# A fitted model's guesses for real and hypothetical materials (not calculations)

an ML model of the study of a defect (r2SCAN, against HSE06's band edges) predicts that a H interstitial defect (H(i)) in tetragonal bismuth oxyselenide (No. 139) (remark: further charges may be stable) has an E_f(defect) at E_F = (E_V + E_C)/2 for the most favorable chemical potentials of 0.76 eV.
ML-r2SCAN with HSE06 band edges predicts that O vacancy in Ba3NdRu2O9 (P63/m) (in the growth that favours it most) (remark: further charges may be stable) has a formation energy for E_F in the middle of the band gap of 0.91 eV.
an ML model of the study of a defect (r2SCAN, against HSE06's band edges) gives an Er atom occupying a Ca lattice site (Er(Ca)) in orthorhombic Ca3GeO (No. 62) (remark: further charges may be stable) an E_f(defect) at E_F = (E_V + E_C)/2 for the most favorable chemical potentials of 0.39 eV.
ML-r2SCAN with HSE06 band edges gives interstitial F in Ti2SiO6 (P-31m) (in the growth that favours it most) (remark: further charges may be stable) a formation energy for E_F in the middle of the band gap of 3.94 eV.
ML-r2SCAN with HSE06 band edges predicts that a F atom occupying a S lattice site (F(S)) in cubic disodium sulfide (No. 225) (in the growth that favours it most) (remark: further charges may be stable) has a formation energy for E_F in the middle of the band gap of 0.17 eV.
ML-r2SCAN+rVV10 with HSE06 band edges gives Sr on Ac's site in AcCl3 (P63/m) (in the growth that favours it most) (remark: further charges may be stable) a formation energy for E_F in the middle of the band gap of -0.20 eV.
ML-r2SCAN+rVV10 with HSE06 band edges predicts that Ba on Cs's site in CsK2Sb (Fm-3m) (in the growth that favours it most) (remark: further charges may be stable) has a formation energy for E_F in the middle of the band gap of 0.31 eV.
ML-r2SCAN+rVV10 with HSE06 band edges predicts that a Se interstitial (Se(i)) in rhombohedral Li3YSe3 (No. 148) (in the growth that favours it most) (remark: further charges may be stable) has a formation energy for E_F in the middle of the band gap of 1.54 eV.
ML-r2SCAN with HSE06 band edges gives a Ge atom occupying an As lattice site (Ge(As)) in orthorhombic Ga2Al2As2O9 (No. 55) (in the growth that favours it most) (remark: further charges may be stable) a formation energy for E_F in the middle of the band gap of 1.31 eV.
an ML model of the study of a defect (r2SCAN+rVV10, against HSE06's band edges) gives a Br interstitial defect (Br(i)) in trigonal K6Ge2PtC6 (No. 164) (remark: further charges may be stable) an E_f(defect) at E_F = (E_V + E_C)/2 for the most favorable chemical potentials of 2.32 eV.
ML-r2SCAN with HSE06 band edges predicts that a Mg atom occupying an Y lattice site (Mg(Y)) in rhombohedral YCuO2 (No. 166) (in the growth that favours it most) (remark: further charges may be stable) has a formation energy for E_F in the middle of the band gap of 0.09 eV.
ML-r2SCAN with HSE06 band edges predicts that a N atom occupying a Se lattice site (N(Se)) in tetragonal HgBeSe2 (No. 122) (in the growth that favours it most) (remark: further charges may be stable) has a formation energy for E_F in the middle of the band gap of 2.67 eV.
ML-r2SCAN with HSE06 band edges gives a Cr atom occupying an In lattice site (Cr(In)) in hexagonal InAlCO (No. 186) (in the growth that favours it most) (remark: further charges may be stable) a formation energy for E_F in the middle of the band gap of 1.41 eV.
an ML model of the study of a defect (r2SCAN, against HSE06's band edges) gives a Zr atom occupying a Nb lattice site (Zr(Nb)) in trigonal LiCu2NbS4 (No. 144) (remark: further charges may be stable) an E_f(defect) at E_F = (E_V + E_C)/2 for the most favorable chemical potentials of 1.08 eV.
ML-r2SCAN+rVV10 with HSE06 band edges predicts that Pd on Pt's site in Mn3PtO4(OH)8 (P-1) (in the growth that favours it most) (remark: further charges may be stable) has a formation energy for E_F in the middle of the band gap of 0.24 eV.
ML-r2SCAN+rVV10 with HSE06 band edges predicts that a Li atom occupying a Zn lattice site (Li(Zn)) in tetragonal AgCuZnSiTe4 (No. 82) (in the growth that favours it most) (remark: further charges may be stable) has a formation energy for E_F in the middle of the band gap of -0.09 eV.
ML-r2SCAN with HSE06 band edges predicts that a Si atom occupying a Mg lattice site (Si(Mg)) in orthorhombic magnesium metavanadate (No. 60) (in the growth that favours it most) (remark: further charges may be stable) has a formation energy for E_F in the middle of the band gap of 0.12 eV.
ML-r2SCAN+rVV10 with HSE06 band edges predicts that a S interstitial (S(i)) in trigonal ZnBeS2 (No. 156) (in the growth that favours it most) (remark: further charges may be stable) has a formation energy for E_F in the middle of the band gap of 2.65 eV.
ML-r2SCAN+rVV10 with HSE06 band edges predicts that O on F's site in PtGeF6 (C2/m) (in the growth that favours it most) (remark: further charges may be stable) has a formation energy for E_F in the middle of the band gap of 1.18 eV.
ML-r2SCAN with HSE06 band edges gives a Zr vacancy defect (Vac(Zr)) in triclinic scandium zirconate (No. 1) (in the growth that favours it most) (remark: further charges may be stable) a formation energy for E_F in the middle of the band gap of 1.81 eV.
ML-r2SCAN+rVV10 with HSE06 band edges gives a Mg vacancy defect (Vac(Mg)) in tetragonal ordered Mg0.4Cd0.6Se (No. 119) (in the growth that favours it most) (remark: further charges may be stable) a formation energy for E_F in the middle of the band gap of 1.79 eV.
an ML model of the study of a defect (r2SCAN+rVV10, against HSE06's band edges) gives interstitial F in Hg2CdTe2Se (Cmc21) (remark: further charges may be stable) an E_f(defect) at E_F = (E_V + E_C)/2 for the most favorable chemical potentials of 0.83 eV.
ML-r2SCAN+rVV10 with HSE06 band edges gives a Te vacancy defect (Vac(Te)) in tetragonal Rb5PdO2Te (No. 123) (in the growth that favours it most) (remark: further charges may be stable) a formation energy for E_F in the middle of the band gap of 0.65 eV.
ML-r2SCAN with HSE06 band edges gives a Bi atom occupying an As lattice site (Bi(As)) in monoclinic SrGa2As2 (No. 10) (in the growth that favours it most) (remark: further charges may be stable) a formation energy for E_F in the middle of the band gap of 0.52 eV.
ML-r2SCAN+rVV10 with HSE06 band edges gives O on S's site in SeS2 (R3m) (in the growth that favours it most) (remark: further charges may be stable) a formation energy for E_F in the middle of the band gap of 0.66 eV.
ML-r2SCAN with HSE06 band edges predicts that a Na atom occupying a Ca lattice site (Na(Ca)) in nordenskiöldine (CaSn(BO3)2) (in the growth that favours it most) (remark: further charges may be stable) has a formation energy for E_F in the middle of the band gap of 0.27 eV.
ML-r2SCAN with HSE06 band edges gives an O vacancy defect (Vac(O)) in orthorhombic hafnium germanate (No. 65) (in the growth that favours it most) (remark: further charges may be stable) a formation energy for E_F in the middle of the band gap of 0.70 eV.
ML-r2SCAN with HSE06 band edges gives a La atom occupying a Ba lattice site (La(Ba)) in orthorhombic ordered Ba0.5Sr0.5O (No. 62) (in the growth that favours it most) (remark: further charges may be stable) a formation energy for E_F in the middle of the band gap of -1.27 eV.
an ML model of the study of a defect (r2SCAN, against HSE06's band edges) predicts that interstitial Co in Cu2CoTeO6 (Ibca) (remark: further charges may be stable) has an E_f(defect) at E_F = (E_V + E_C)/2 for the most favorable chemical potentials of 2.23 eV.
ML-r2SCAN with HSE06 band edges predicts that Ni on Cu's site in CuAlS2 (P-4m2) (in the growth that favours it most) (remark: further charges may be stable) has a formation energy for E_F in the middle of the band gap of 0.41 eV.
ML-r2SCAN+rVV10 with HSE06 band edges predicts that a Zr atom occupying a La lattice site (Zr(La)) in orthorhombic La2CuGaS5 (No. 36) (in the growth that favours it most) (remark: further charges may be stable) has a formation energy for E_F in the middle of the band gap of 1.12 eV.
an ML model of the study of a defect (r2SCAN, against HSE06's band edges) gives interstitial H in Li6MgO4 (Cmcm) (remark: further charges may be stable) an E_f(defect) at E_F = (E_V + E_C)/2 for the most favorable chemical potentials of 1.54 eV.